Machine-learning estimates, not calculations

{"formula": "zinc-blende ZnSe", "case": "As on interstitial sites in the +2 charge state", "xc": "ML-HSE06", "activation energy for migration [eV]": 0.68}
{"formula": "wurtzite ZnO", "sg": "P63mc", "case": "B_Zn-Na_Zn pair", "xc": "surrogate HSE06", "binding energy for E_F pinned at mid-gap [eV]": 0.79}
{"formula": "4H-SiC", "case": "V_C defect adjacent to one Pt atom in place of a host C atom", "xc": "ML-estimated HSE06", "energy lowering upon pairing, Pt_C(0) + v_C(0) → Pt_C–v_C(0) [eV]": 2.87}
{"formula": "α-SnO", "sg": "P4/nmm", "case": "Cl on the O site next to a Ti_Sn substitution", "xc": "ML-predicted HSE06", "neutral complex dissociation energy [eV]": 0.08}